- amorphous silicon zirconium tin oxide (Si0.72Zr0.16Sn0.12O2): ML-r2SCAN+rVV10 (remark: a learned potential made the glass) mean coordination of the cations 4.37
- K2Se3 (Cmc21), at 300 K: ML-r2SCAN+rVV10 frequency below which heat is carried (50%) 31.9 cm-1
- Bi2PtSe4 (R-3m): ML-optB88-vdW density 8.53 g/cm³
- Fe2GePt8 (C2/m): ML-r²SCAN highest plasma frequency 3.76 eV
- CaMo2B6 (P1): ML-r2SCAN+U largest spin moment within a sphere 0.46 μB
- Ni3CdB2 (C2/m): ML-r²SCAN longitudinal sound speed 5.96 km/s
- ordered Ga0.5Al1.5Te3 (P-1): ML-r2SCAN and r2SCAN+rVV10 highest polar longitudinal frequency 368 cm-1
- Ga7Se14S (P-1): ML-r2SCAN and r2SCAN+rVV10 highest polar longitudinal frequency 336 cm-1
- HfRhAu (Cmcm): ML-r²SCAN sunlight absorbed by an opaque piece 47.2 %
- Bi2SiGa (P4/mmm): ML-r²SCAN sunlight absorbed by an opaque piece 21.6 %
- Ni7Al2O10 (P-1): ML-r2SCAN+U distance to the next valence band of its spin 0.017 eV
- Ti18V3SnRh3C13 (P-3m1): ML-r²SCAN cohesive energy 6.63 eV/atom
- KSnClO6 (P63/m): ML-r²SCAN isochoric specific heat at 298 K 0.555 J/(g K)
- Tl2ZnB2O5 (C2/c): ML-r²SCAN mean longitudinal polar phonon 32.6 meV
- junction between ZnTe0.375S0.625 and Al0.25Ga0.75As0.8125P0.1875 on a (001) GaAs substrate: ML-HSE06 with spin–orbit coupling estimated second layer's gap 1.80 eV
- K2HfO3 (Cmcm): ML-r²SCAN elastic constant (C66) 18.9 GPa
- VPt6Sb (P63mc): ML-r²SCAN lowest plasma frequency 2.33 eV
- Cs2Pd3S4 (P-3): ML-r²SCAN ionic permittivity 2.46
- La3AlPt2Ga3 (P-62m): ML-r²SCAN unscreened plasma energy of free electrons 2.88 eV
- Ni3CoO4 (R-3m): ML-r2SCAN+U lead of parallel spins over the best other order -100 meV per magnetic atom
- LiAc(ZrN2)2 (P21/m): ML-r2SCAN shifted to the HSE06 gap estimated onset above band gap 0.611 eV
- YInAl (P-62m): ML-r²SCAN reflectance (550 nm) 57.1 %
- ZnPt4S5 (P2/m): ML-r²SCAN vibrational free energy (100 K) 39.3 meV/atom
- CaCd(CO3)2 (R-3): ML-r2SCAN shifted to the HSE06 gap birefringence at long wavelengths 0.171